Estimated by a model fitted to DFT

Within estimated HSE06, the nearest-neighbour pair of a vacant Si site and a vacancy left by a missing Si atom in zircon-type HfSiO4 is found to have a binding energy for v_Si(-4) + v_Si(-4) → v_Si–v_Si(-8) of -2.92 eV.

Within estimated HSE06, tungsten replacing a strontium atom next to interstitial strontium in tetragonal SrTiO3 is found to have a fixed-charge binding energy (q = +5) of 0.04 eV.

An As atom occupying a Ge site next to an extra, interstitial K atom in Ge-I was studied in ML-predicted HSE06, where its equilibrium binding energy at the conduction band's bottom equals 0.11 eV.

A nearest-neighbor pair of Zr on the Si site and Re replacing a Si atom in β-Si3N4 was studied in estimated HSE06, where its reaction energy gain for Re_Si(0) + Zr_Si(0) → Re_Si–Zr_Si(0) equals 0.41 eV.

Within ML-estimated HSE06, P on the Si site beside Ga replacing a Si atom in diamond cubic Si in Fd-3m is found to have a fixed-charge binding energy (q = 0) of 0.78 eV.

Within ML-estimated HSE06, carbon in place of one oxygen atom paired with a potassium atom at an interstitial site in monoclinic HfO2 is found to have a pair binding energy (C_O(-1) + K_i(+1) → C_O–K_i(0)) of 0.61 eV.

Within ML-predicted HSE06, W in place of one Ga atom beside As substituting for N in wurtzite GaN in P63mc is found to have a binding energy associated with As_N(0) + W_Ga(+2) → As_N–W_Ga(+2) of 0.43 eV.

Sb on Mg's site next to interstitial Cr in rock-salt MgO was studied in surrogate HSE06, where its binding energy (positive if they attract) (Sb_Mg(0) + Cr_i(0) → Sb_Mg–Cr_i(0)) equals 1.24 eV.

The 1NN complex of the N_P substitutional defect with Ag on the Ga sublattice in zinc-blende GaP was studied in ML-estimated HSE06, where its pair binding energy at total charge -2 equals 0.49 eV.

Interstitial Cl next to interstitial Mn in cubic Y2O3 in Ia-3 was studied in surrogate HSE06, where its binding energy associated with Cl_i(-1) + Mn_i(+2) → Cl_i–Mn_i(+1) equals 1.09 eV.

A complex of the Al-on-Si substitution and the O interstitial at nearest-neighbour separation in α-quartz SiO2 was studied in estimated HSE06, where its binding energy (positive if they attract) (Al_Si(0) + O_i(+1) → Al_Si–O_i(+1)) equals 1.71 eV.

The nearest-neighbour configuration of the Ca_Zr substitutional defect and a single Be atom replacing Zr in monoclinic ZrO2 in P21/c was studied in ML-HSE06, where its energy released by the reaction Be_Zr(0) + Ca_Zr(-2) → Be_Zr–Ca_Zr(-2) equals 1.27 eV.

Within ML-predicted HSE06, a complex of a single Al atom replacing Hf and a single Hf atom replacing O at nearest-neighbour separation in HfZrO4 in Pc (an ordered alloy) is found to have an equilibrium binding energy at the conduction band's bottom of 0.78 eV.

Within surrogate HSE06, silicon at an oxygen site beside substitutional magnesium on the aluminum sublattice in α-Al2O3 is found to have a complex binding energy for total charge +1 of 1.32 eV.

Within ML-estimated HSE06, Si on the C sublattice immediately neighbouring an interstitial Co atom in 4H-SiC is found to have a pair binding energy at total charge 0 of 0.45 eV.

Within ML-estimated HSE06, N substituting for B next to a Cr_i interstitial in h-BN is found to have a binding energy at E_F = the conduction band's bottom of 3.3 eV.

Re on the Zn sublattice with Ag occupying one Zn site as its nearest neighbour in cubic ZnSe was studied in ML-estimated HSE06, where its association energy for Ag_Zn(-1) + Re_Zn(+2) → Ag_Zn–Re_Zn(+1) equals 0.76 eV.

The Mg-on-Sn substitution in the first coordination shell of one C atom in an interstitial position in alpha-SnO in P4/nmm was studied in ML-predicted HSE06, where its binding energy at E_F = the conduction band's bottom equals 1.59 eV.

The Cl_O-P_La pair in rhombohedral LaAlO3 was studied in estimated HSE06, where its binding energy for all-neutral constituents equals 2.03 eV.

A complex of As on the C site and a H atom occupying a C site in diamond was studied in surrogate HSE06, where its charge-conserving binding energy for As_C(+1) + H_C(-3) → As_C–H_C(-2) equals 5 eV.

Within ML-predicted HSE06, a complex of the Ge-on-W substitution and substitutional F on the S site at nearest-neighbour separation in bulk 2H-WS2 is found to have a binding energy in the neutral charge state of 1.58 eV.

Boron substituting for aluminum paired with a Na_Al substitution in wurtzite AlN was studied in ML-estimated HSE06, where its energy lowering upon pairing, B_Al(0) + Na_Al(0) → B_Al–Na_Al(0) equals 0.9 eV.

Lanthanum substituting for zinc next to an extra, interstitial nitrogen atom in wurtzite ZnO was studied in estimated HSE06, where its stabilization energy of the pair in La_Zn(+1) + N_i(-1) → La_Zn–N_i(0) equals 0.97 eV.

A single Ta atom replacing In as a nearest neighbour of the Na_i defect in bixbyite In2O3 was studied in estimated HSE06, where its binding energy (positive if they attract) (between neutral defects) equals -0.65 eV.